Output of a DFT surrogate

When a neutral Sb vacancy (V_Sb) in orthorhombic SbTe3 [Cmcm] (Sb-rich) is calculated with ML-r2SCAN+rVV10, the defect formation energy is 0.46 eV. When the interface of MgSe with InAs0.625P0.375, (110) orientation, at the in-plane lattice constant of GaAs0.3125Sb0.6875 is calculated with ML-HSE06 + spin-orbit coupling (remark: this method failed a lab check), the valence band offset Ev(MgSe) − Ev(InAs0.625P0.375) is -1.78 eV.